the In$_{x}$Ga$_{1-x}$As (x = 0.3125)/Hg$_{x}$Mg$_{1-x}$S (x = 0.6875) heterojunction (substrate: InP(001)) was studied in ML-HSE06 + spin-orbit coupling, where its estimated first layer's gap equals 0.6 eV.
Within ML-HSE06 + spin-orbit coupling, the In$_{0.125}$Al$_{0.4375}$Ga$_{0.4375}$Sb/Al$_{x}$Ga$_{1-x}$As (x = 0.625) heterojunction (substrate: InP(001)) is found to have an estimated first layer's gap of 0.8 eV.
Within ML-HSE06 + spin-orbit coupling, the In$_{0.5}$Ga$_{0.5}$As$_{0.875}$P$_{0.125}$/AlAs$_{1-x}$Sb$_{x}$ (x = 0.5625) heterojunction (substrate: AlAs$_{0.1875}$Sb$_{0.8125}$(110)) is found to have an estimated first layer's gap of 0.30 eV.
the InAs/In$_{0.5}$Al$_{0.125}$Ga$_{0.375}$As$_{0.5}$P$_{0.5}$ heterojunction (substrate: InP(001)) was studied in ML-HSE06 + spin-orbit coupling, where its estimated first layer's gap equals 0.33 eV.